Approximate values: calculated results with some random noise added.

For Fm-3m MnS(100) on Fm-3m SrTe(100), the conduction offset (film less substrate) at the approximate r²SCAN+rVV10 with HSE06 band edges level of theory is 0.0 eV.
In the approximate r²SCAN+rVV10 with HSE06 band edges description of a film of yttrium oxide (110) on rhombohedral lanthanum aluminate (11-20), the conduction offset (film less substrate) is about 0.8 eV.
Applied to a film of zinc germanium nitride (010) on cubic hafnium oxide (110), approximate r²SCAN+rVV10 with HSE06 band edges gives the conduction offset (film less substrate) as -0.8 eV.
Approximate r²SCAN+rVV10 with HSE06 band edges puts the conduction offset (film less substrate) for Pmn21 Ag3AsS4(010) on P-3m1 SnSe2(0001) at 1.53 eV.
Evaluating the conduction offset (film less substrate) for R-3m CaCN2(11-20) on P-3m1 La2O2S(01-11) with approximate r²SCAN+rVV10 with HSE06 band edges gives 0.69 eV.
Based on approximate r²SCAN+rVV10 with HSE06 band edges, the conduction offset (film less substrate) for Fd-3m C(110) on P21/c Ba3As14(010) is estimated at 3.3 eV.
The short answer is that the approximate r²SCAN+rVV10 with HSE06 band edges conduction offset (film less substrate) for F-43m AlP(110) on R3m RbIO3(11-20) is about 0.1 eV.
When a film of barium disilicate (100) on La2Pd2O5(111) is treated with approximate r²SCAN+rVV10 with HSE06 band edges, the conduction offset (film less substrate) is about 1.23 eV.
Property: conduction offset (film less substrate); system: a film of barium hydride bromide (001) on strontium titanate (100); approximate r²SCAN+rVV10 with HSE06 band edges value: 1.47 eV.
If you need the conduction offset (film less substrate) for a film of Ca3Ti2O7(100) on Si3Ge(110) [diamond structure (100)], approximate r²SCAN+rVV10 with HSE06 band edges gives about -0.5 eV.
For a film of CZTSe(100) on strontium cyanamide (01-12), the approximate r²SCAN+rVV10 with HSE06 band edges conduction offset (film less substrate) is -4.03 eV.
For a film of sodium oxide (110) on gallium phosphide (110), we find the approximate r²SCAN+rVV10 with HSE06 band edges conduction offset (film less substrate) to be -1.3 eV.
Checked the approximate r²SCAN+rVV10 with HSE06 band edges conduction offset (film less substrate) for Fm-3m NaF(100) on P-3m1 MgBr2(0001) and got about 2.84 eV.
The approximate r²SCAN+rVV10 with HSE06 band edges conduction offset (film less substrate) for P3121 GeO2(10-11) on P3221 SiO2(01-11) is -2.6 eV.
Question: For a film of hexagonal molybdenum ditelluride (0001) on MgPdF6(0001), what is the conduction offset (film less substrate) in approximate r²SCAN+rVV10 with HSE06 band edges? Answer: about 0.05 eV.
Method: approximate r²SCAN+rVV10 with HSE06 band edges; property: conduction offset (film less substrate); structure: a film of tetragonal hafnium oxide (100) on indium phosphide (110); value: 1.9 eV.
Within approximate r²SCAN+rVV10 with HSE06 band edges, the conduction offset (film less substrate) for Fd-3m Ge(100) on P-4m2 HgCdTe2(001) [zincblende (100)] comes to about 0.83 eV.
